Properties predicted by machine learning (not calculations).

1. ordered BeSiAs₁.₅P₀.₅ (C2, monoclinic), point defect Si_As: an ML model of the study of a defect (r2SCAN, against HSE06's band edges) (remark: further charges may be stable) E_f(defect) at E_F = (E_V + E_C)/2 for the most favorable chemical potentials 1.04 eV
2. GdNbO₄ (P2₁/c, monoclinic), point defect V_Nb, in the growth limit that most favours this defect: ML-r2SCAN with HSE06 band edges (remark: further charges may be stable) formation energy for E_F in the middle of the band gap 4.25 eV
3. Ge2P2S6 (Pc), Sn on S's site, in the growth that favours it most: ML-r2SCAN+rVV10 with HSE06 band edges (remark: further charges may be stable) formation energy for E_F in the middle of the band gap 1.96 eV
4. MoSeS (P-3m1, trigonal), point defect O_S, in the growth limit that most favours this defect: ML-r2SCAN+rVV10 with HSE06 band edges (remark: further charges may be stable) formation energy for E_F in the middle of the band gap 0.73 eV
5. AlInPN (P1), In on Al's site, in the growth that favours it most: ML-r2SCAN+rVV10 with HSE06 band edges (remark: further charges may be stable) formation energy for E_F in the middle of the band gap 0.22 eV
6. Ge₃Ir₂S₃ (R-3, rhombohedral), point defect O_S, in the growth limit that most favours this defect: ML-r2SCAN with HSE06 band edges (remark: further charges may be stable) formation energy for E_F in the middle of the band gap 1.40 eV
7. AgHgTeI (Pmma, orthorhombic), point defect Liᵢ: an ML model of the study of a defect (r2SCAN, against HSE06's band edges) (remark: further charges may be stable) E_f(defect) at E_F = (E_V + E_C)/2 for the most favorable chemical potentials 0.63 eV
8. Sr₂ScGaO₅ (Ima2, orthorhombic), point defect N_O, in the growth limit that most favours this defect: ML-r2SCAN with HSE06 band edges (remark: further charges may be stable) formation energy for E_F in the middle of the band gap 1.59 eV